Machine-learning estimates, not calculations

At the estimated HSE06 level, a sodium–oxygen defect pair (Na_Hf–Oᵢ) in monoclinic hafnium oxide in P2₁/c (remark: shallow levels aren't counted) shows a transition level above valence band (0/-1) of 1.19 eV.